Estimates for ideal, clean interfaces

Crystal  Method  Work of separation [J/m²]
Pm-3m TiIr3(100) on P63/mmc Ta3AlC2(0001)  estimated r2SCAN+rVV10  6.9